Compound & Space group & System & Theory & Remark & Result \\
\hline
Ga$_6$Hg$_2$Mg$_2$S$_7$Te$_4$ & P6$_3$/mcm, #193 & Pm substitutional on Hg, in the growth environment that most promotes this defect & ML-r2SCAN+rVV10 with HSE06 band edges & further charges may be stable & formation energy with Fermi level in mid gap 1.61 eV \\
AgO$_6$RbTc$_2$ & P4/mmm, #123 & - & ML-HSE06 hybrid DFT & - & estimated band gap 0.00 eV \\
glassy Ge–Te–Se (19 at.% Ge, 10 at.% Te and 71 at.% Se) & - & - & ML-r2SCAN+rVV10 & a learned potential made the glass & Young's modulus 13.7 GPa \\
LaMo2SbO9 & C2/c & (33-1) surface & ML-r2SCAN meta-GGA & - & surface energy 0.41 J/m2 \\
I$_2$Rb & I4/mmm, #139 & - & ML-r2SCAN+rVV10 & without LO-TO splitting & highest zone-center phonon 141 cm-1 \\
amorphous Sr51Se49 oxynitride with 7% N & - & - & ML-r2SCAN meta-GGA & a learned potential made the glass & formation energy -2.24 eV/atom \\
glassy AlHfSiON (17.3 at.% Al, 12.3 at.% Hf, 11.5 at.% Si, 29.4 at.% O and 29.4 at.% N) & - & - & ML-r2SCAN with HSE06's shift & a learned potential made the glass; this method failed a lab check & estimated Tauc gap 4.05 eV \\
MgGaAg8Ge & P4/nmm & - & ML-r2SCAN meta-GGA & - & formation energy -0.01 eV/atom \\
glassy Ge–Si–As–S (6 at.% Ge, 14 at.% Si, 23 at.% As and 57 at.% S) & - & - & an ML model of a learned potential & - & density 2.45 g/cm³ \\
glassy aluminum strontium silicon oxide (Sr/(Al+Sr+Si) = 0.16, Si/(Al+Sr+Si) = 0.11) & - & - & ML-HSE06 hybrid DFT & a learned potential made the glass & estimated gap with tail states 5.19 eV \\
Ag$_4$BrCl$_3$ & F$\bar{4}$3m, #216 & at 300 kelvin & ML-r2SCAN meta-GGA & - & isotopically pure lattice thermal conductivity 0.37 W/(m K) \\
Ag$_2$C$_3$Cl$_8$HgS$_2$ (100) & I$\bar{4}$, #82 & from the bulk band edges & ML-HSE06 hybrid DFT & - & ionization potential 7.27 eV \\
As$_2$Br$_3$Cd$_4$Cs$_5$Te$_2$ & P4/mmm, #123 & - & ML-r2SCAN meta-GGA & - & electronic permittivity 4.88 \\
magnesium zirconate (MgZrO$_3$) & Pnma, #62 & (100) face, from the bulk band edges & ML-HSE06 hybrid DFT & - & ionization potential 7.82 eV \\
YMoC2 & Pnma & (100) surface & ML-DFT (PBEsol) & - & surface energy 2.18 J/m2 \\
Ir$_6$K$_3$O$_{19}$Y & R3, #146 & - & ML-HSE06 hybrid DFT & - & estimated band gap 0.23 eV \\